Rough figures, taken from calculations and perturbed at random

{"compound": "o-HfO2", "space_group": "Pca21", "system": "complex of substitutional scandium on the hafnium sublattice and the oxygen vacancy", "method": "approximate HSE06", "ε(-1/-3) measured down from the conduction band edge [eV]": 0.22}
{"compound": "rutile GeO2", "system": "As replacing a Ge atom beside an As_Ge substitution", "method": "approximate HSE06", "charge transition level (+2/0) below the conduction band minimum [eV]": 0.52}
{"compound": "wurtzite ZnO", "space_group": "P63mc", "system": "Sn_Zn-V_Zn complex", "method": "approximate HSE06", "distance of the +2/+1 level below the conduction band [eV]": 2.46}